Values estimated by a neural network for materials that may not exist (not simulated directly).

ML-r²SCAN with HSE06 band edges run on K/AlGaN2(000-1) contact (remark: this method failed a lab check) finished: electron barrier = 3.31 eV
ML-r2SCAN run on GeO2-SrO-Sc2O3 glass (40.9 mol% SrO and 10.5 mol% Sc2O3, balance GeO2) (remark: a learned potential made the glass) finished: formation energy = -2.82 eV/atom
ML-r²SCAN+rVV10 run on monolayer SnSe on Y(0001) finished: unrelaxed work of separation = 3.91 J/m²
ML-r2SCAN run on Au6Hf2MoSn3 (111) [Cccm, no. 66] finished: surface energy = 0.98 J/m²